Estimated by a model fitted to DFT

- polar orthorhombic HfO2, Lu atom occupying a Hf site paired with a S atom occupying an O site: ML-predicted HSE06 binding energy at E_F = the host's own trapped hole's level 1.2 eV